Estimates for ideal, clean interfaces

| crystal | theory | remark | work of separation (WoS) [J/m2] |
|---|---|---|---|
| Ni2Si(100) on top of La2GeI2(0001) | estimated r²SCAN+rVV10 | this method failed a lab check: work of separation | 0.7 |
| TaNi2(110) on top of AgGaS2(110) | estimated r²SCAN+rVV10 | this method failed a lab check: work of separation | 2.2 |